Estimates from a network trained on simulations for known or invented materials.

compound; symmetry; system; functional; remark; result
K-Mg-Au compound KMg2Au4; I4/mmm, tetragonal; (001)-oriented surface; ML-r2SCAN; -; WF 1.65 eV
GaN with an amorphous Y0.9Pd0.1O1.33N0.15 overlayer; -; -; ML-r2SCAN with hybrid band edges; "a learned potential made the glass; this method failed a lab check"; CBO (insulator relative to the semiconductor) 0.98 eV
La-Ru-Zn compound La4RuZn2; C2/m, monoclinic; (20-1)-oriented surface; ML-r2SCAN; -; WF 2.71 eV
Cd0.875Zn0.125Se/Ga0.125Al0.875As heterostructure (substrate: InP(001)); -; -; ML-HSE06 + spin-orbit coupling; this method failed a lab check; conduction band lineup (second layer measured from the first layer) 0.79 eV
In0.25Al0.1875Ga0.5625N/Al0.375Ga0.625N on AlN(0001); -; -; ML-HSE06 + spin-orbit coupling; this method failed a lab check; valence band lineup (first layer measured from the second layer) 0.52 eV
O3Ni2Pt3; Pmmm; -; ML-r2SCAN; -; predicted band gap 0.00 eV
CsVB2O6; Pmn21, orthorhombic; B_i center, optimal growth conditions for forming the defect; ML-r2SCAN with HSE06 band edges; further charges may be stable; defect formation energy with EF halfway between the VBM and CBM 0.55 eV
Fe2(PO4)I; C2/c, monoclinic; -; ML-r2SCAN+U; -; formation energy from the elements -1.80 eV per atom
terbium bismuth selenide (TbBi3Se6); P21/m, monoclinic; H_i center; an ML model of the study of a defect (r2SCAN+rVV10, against HSE06's band edges); further charges may be stable; defect formation enthalpy at mid-gap EF under the growth conditions most favourable to the defect 1.40 eV
Ca3V6Ge8Mo2O34; C2/m, monoclinic; -; ML-HSE06; -; predicted band gap 2.01 eV
zinc gallium arsenide (ZnGaAs3); Pnn2, orthorhombic; -; ML-r2SCAN; without LO-TO splitting; highest-frequency Γ mode without LO–TO splitting 278 cm⁻¹
Y3SbO7 (101); Cmcm, orthorhombic; from the bulk band edges; ML-HSE06; -; IP 7.11 eV